Machine-learning estimates, not calculations

{"compound": "Pb(111) in contact with LiF(001)", "method": "ML-r²SCAN+rVV10", "remark": "this method failed a lab check: a work of adhesion's change between two substrates", "ideal work of separation [J m⁻²]": 0.25}
{"compound": "HfTe2(0001) (P-3m1)/Nb3B2(100) (P4/mbm) interface", "method": "ML-r²SCAN+rVV10", "ideal work of separation [J m⁻²]": 1.58}
{"compound": "Os(0001) (P63/mmc)/AcOBr(001) (P4/nmm) interface", "method": "ML-r²SCAN+rVV10", "remark": "this method failed a lab check: work of separation", "ideal work of separation [J m⁻²]": 0.37}
{"compound": "La(001) in contact with NaTaO3(120)", "method": "ML-r²SCAN+rVV10", "remark": "this method failed a lab check: a work of adhesion's change between two substrates", "ideal work of separation [J m⁻²]": 1.47}
{"compound": "Pbam Ru5Si3(110) on F-43m AlP(110)", "method": "ML-r²SCAN+rVV10", "remark": "this method failed a lab check: work of separation", "ideal work of separation [J m⁻²]": 3.26}
{"compound": "Ti5Si4(101) (P41212)/Y2Ge2O7(001) (P43212) interface", "method": "ML-r²SCAN+rVV10", "remark": "this method failed a lab check: work of separation", "ideal work of separation [J m⁻²]": 1.47}
{"compound": "AgMg(110) in contact with α-cristobalite-structured SiO2(111)", "method": "ML-r²SCAN+rVV10", "remark": "this method failed a lab check: a work of adhesion's change between two substrates", "ideal work of separation [J m⁻²]": 0.94}
{"compound": "Mg(0001) (P63/mmc)/SrCl2(110) (Fm-3m) interface", "method": "ML-r²SCAN+rVV10", "remark": "this method failed a lab check: work of separation", "ideal work of separation [J m⁻²]": 0.24}
{"compound": "Fm-3m Cu(110) on P63/mmc Ti3Al(0001)", "method": "ML-r²SCAN+rVV10", "ideal work of separation [J m⁻²]": 3.82}
{"compound": "Os(0001) in contact with B-ended MgB2(0001)", "method": "ML-r²SCAN+rVV10", "remark": "this method has passed no lab check, and failed one on pairs that react", "ideal work of separation [J m⁻²]": 5.56}
{"compound": "MgF2(100) (P42/mnm)/CdCN2(01-12) (R-3m) interface", "method": "ML-r²SCAN+rVV10", "ideal work of separation [J m⁻²]": 0.46}
{"compound": "P-3m1 Sc2C(01-11) on Pnma PtGe(001)", "method": "ML-r²SCAN+rVV10", "ideal work of separation [J m⁻²]": 2.9}
{"compound": "Mo2N(100) (I41/amd)/SrHg(110) (Pm-3m) interface", "method": "ML-r²SCAN+rVV10", "ideal work of separation [J m⁻²]": 1.86}
{"compound": "LaRu2(110) (Fd-3m)/SiC(110) (F-43m) interface", "method": "ML-r²SCAN+rVV10", "remark": "this method failed a lab check: work of separation", "ideal work of separation [J m⁻²]": 3.63}
{"compound": "YH2(111) (Fm-3m)/WN(10-10) (P-6m2) interface", "method": "ML-r²SCAN+rVV10", "ideal work of separation [J m⁻²]": 2.31}
{"compound": "R-3 CaSnO3(10-14) on R-3m Ba3As2O8(01-12)", "method": "ML-r²SCAN+rVV10", "ideal work of separation [J m⁻²]": 1.14}
{"compound": "FeNi3(100) (Pm-3m)/Cr3C2(001) (Pnma) interface", "method": "ML-r²SCAN+rVV10", "ideal work of separation [J m⁻²]": 5.42}
{"compound": "Hf5Te4(110) (I4/m)/PrCd(100) (Pm-3m) interface", "method": "ML-r²SCAN+rVV10", "ideal work of separation [J m⁻²]": 1.58}
{"compound": "Pt(100) (Fm-3m)/ZrRu(111) (Pm-3m) interface", "method": "ML-r²SCAN+rVV10", "ideal work of separation [J m⁻²]": 4.87}
{"compound": "I4/m Ti5Se4(100) on Fm-3m CeO2(110)", "method": "ML-r²SCAN+rVV10", "remark": "this method failed a lab check: work of separation", "ideal work of separation [J m⁻²]": 1.3}
{"compound": "YB12(111) (Fm-3m)/Nb2GaC(0001) (P63/mmc) interface", "method": "ML-r²SCAN+rVV10", "ideal work of separation [J m⁻²]": 7.99}
{"compound": "Rh(111) (Fm-3m)/Nb5Se4(100) (I4/m) interface", "method": "ML-r²SCAN+rVV10", "ideal work of separation [J m⁻²]": 2.04}
{"compound": "WTe2(001) (Pmn21)/SrPd5(0001) (P6/mmm) interface", "method": "ML-r²SCAN+rVV10", "ideal work of separation [J m⁻²]": 1.51}
{"compound": "YSF(10-10) (P63/mmc)/ZnGeAs2(110) (I-42d) interface", "method": "ML-r²SCAN+rVV10", "ideal work of separation [J m⁻²]": 0.68}